compound  space group  system  theory  median phonon lifetime (heat-carrying modes) [ps]
rhombohedral MoCrYO6  R3  at 300 K  ML-r2SCAN+U  10.8
orthorhombic Zn5Se4S  Imm2  at 300 K  ML-r2SCAN+rVV10  86
monoclinic OsY4Br4  C2/c  at 300 K  ML-r2SCAN+rVV10  11.9
triclinic Co3Cs4I10  P-1  at 300 K  ML-r2SCAN+U  5.7
trigonal SnTi5MgK2O13  P-3m1  at 300 K  ML-r2SCAN+U  3.09
rhombohedral Ga2LiKRb4F12  R-3m  at 300 K  ML-r2SCAN meta-GGA  3.15
monoclinic SnAlZnO4F  C2/c  at 300 K  ML-r2SCAN meta-GGA  15.7
tetragonal GaCo2Ta2As  I-42d  at 300 K  ML-r2SCAN+rVV10  28.2
KNaAgC3O5  Cmcm  at 300 K  ML-r2SCAN meta-GGA  3.26
MgTm2B2O7  Cmcm  at 300 K  ML-r2SCAN meta-GGA  16.1
orthorhombic NaLaBaTe2S  Cmcm  at 300 K  ML-r2SCAN+rVV10  11.6
Cs7NaCa7Zr7F52  Cmmm  at 300 K  ML-r2SCAN meta-GGA  2.19
orthorhombic BaTeF6  P212121  at 300 K  ML-r2SCAN meta-GGA  3.96
monoclinic Mg2Ba2P3  C2/m  at 300 K  ML-r2SCAN+rVV10  17.2
rhombohedral ZnLuAsO  R-3m  at 300 K  ML-r2SCAN meta-GGA  15.0
cubic AuCaSrAs  F-43m  at 300 K  ML-r2SCAN+rVV10  2.36